# Surrogate-model predictions for possibly hypothetical materials (not simulated directly)

ML-r2SCAN+rVV10 run on a-Hf0.67Al0.33O1.835 (remark: a learned potential made the glass) finished: formation energy per atom (E_form) = -3.58 eV/atom
ML-r2SCAN+rVV10 run on amorphous Hf73Ba27 oxide (remark: a learned potential made the glass) finished: formation energy per atom (E_form) = -3.64 eV/atom
ML-r2SCAN+rVV10 run on a-In0.59Si0.41O1.705 (remark: a learned potential made the glass) finished: formation energy per atom (E_form) = -2.30 eV/atom
ML-r2SCAN+rVV10 run on a-Ge0.77Te0.16Zr0.07O2 (remark: a learned potential made the glass) finished: formation energy per atom (E_form) = -1.74 eV/atom
ML-r2SCAN+rVV10 run on amorphous silicon zirconium barium oxynitride (Zr/(Si+Zr+Ba) = 0.05, Ba/(Si+Zr+Ba) = 0.05, N/(N+O) = 0.53) (remark: a learned potential made the glass) finished: formation energy per atom (E_form) = -1.93 eV/atom
ML-r2SCAN meta-GGA run on Co0.71Mo0.07B0.22 metallic glass (remark: a learned potential made the glass) finished: formation energy per atom (E_form) = 0.05 eV/atom
ML-r2SCAN+rVV10 run on a-La0.41Hf0.31Ta0.28O1.935 (remark: a learned potential made the glass) finished: formation energy per atom (E_form) = -3.59 eV/atom
ML-r2SCAN meta-GGA run on Co0.55Ni0.24Zr0.12Hf0.09 metallic glass (remark: a learned potential made the glass) finished: formation energy per atom (E_form) = -0.09 eV/atom
ML-r2SCAN+rVV10 run on a-Ta0.43Hf0.36Ge0.21O2.215 (remark: a learned potential made the glass) finished: formation energy per atom (E_form) = -2.99 eV/atom
ML-r2SCAN+rVV10 run on a-Te0.54Ge0.26Ti0.16Nb0.04O2.02 (remark: a learned potential made the glass) finished: formation energy per atom (E_form) = -1.66 eV/atom
ML-r2SCAN+rVV10 run on a-Bi0.33Te0.39Se0.28 (remark: a learned potential made the glass) finished: formation energy per atom (E_form) = -0.17 eV/atom
ML-r2SCAN+rVV10 run on a-Sn0.67Si0.13In0.11Zr0.09O1.945 (remark: a learned potential made the glass) finished: formation energy per atom (E_form) = -2.05 eV/atom
ML-r2SCAN+rVV10 run on a-Nb0.28W0.25Hf0.24Al0.23O2.275 (remark: a learned potential made the glass) finished: formation energy per atom (E_form) = -2.89 eV/atom
ML-r2SCAN+rVV10 run on amorphous silicon boron aluminum oxynitride (B/(Si+B+Al) = 0.16, Al/(Si+B+Al) = 0.12, N/(N+O) = 0.6) (remark: a learned potential made the glass) finished: formation energy per atom (E_form) = -1.72 eV/atom
ML-r2SCAN meta-GGA run on a-Ni0.55Ge0.11Si0.34 (remark: a learned potential made the glass) finished: formation energy per atom (E_form) = -0.30 eV/atom
ML-r2SCAN+rVV10 run on a-Ga0.2Ge0.21Te0.45Se0.14 (remark: a learned potential made the glass) finished: formation energy per atom (E_form) = -0.18 eV/atom
ML-r2SCAN meta-GGA run on Mo0.83W0.17 metallic glass (remark: a learned potential made the glass) finished: formation energy per atom (E_form) = 0.36 eV/atom
ML-r2SCAN+rVV10 run on a-Al0.68Ca0.32O1.34 (remark: a learned potential made the glass) finished: formation energy per atom (E_form) = -3.28 eV/atom
ML-r2SCAN+rVV10 run on a-Sb0.65Te0.35 (remark: a learned potential made the glass) finished: formation energy per atom (E_form) = 0.06 eV/atom
ML-r2SCAN+rVV10 run on amorphous B71Ni15La7Zn7 oxynitride with 55% N (remark: a learned potential made the glass) finished: formation energy per atom (E_form) = -1.53 eV/atom
ML-r2SCAN+rVV10 run on a-Ge0.34As0.13Se0.53 (remark: a learned potential made the glass) finished: formation energy per atom (E_form) = -0.13 eV/atom
ML-r2SCAN+rVV10 run on a-Si0.81P0.12Ba0.07O1.99 (remark: a learned potential made the glass) finished: formation energy per atom (E_form) = -2.91 eV/atom
ML-r2SCAN+rVV10 run on a-Ca0.75Ge0.25O1.25 (remark: a learned potential made the glass) finished: formation energy per atom (E_form) = -2.79 eV/atom
ML-r2SCAN+rVV10 run on a-La0.94Si0.06O1.53 (remark: a learned potential made the glass) finished: formation energy per atom (E_form) = -3.65 eV/atom